## monoclinic Ga$_3$LuO$_6$ in C2/c
ML-r²SCAN results
vibrational free energy (1000 K): -208 meV/atom

## cubic BaMg$_3$Se$_4$ in P$\bar{4}$3m, (100) surface plane
ML-r2SCAN+rVV10 results
filled surface states above valence top: 0.317 eV

## Pm$\bar{3}$n Mo$_3$Ga(100)/P2$_1$2$_1$2$_1$ BaSiO$_3$(001) stack
ML-r2SCAN+rVV10 results
shortest distance across: 2.10 Å

## orthorhombic B$_2$O$_5$Sr$_2$ in Ima2
ML-r²SCAN results
estimated least direct gap: 4.54 eV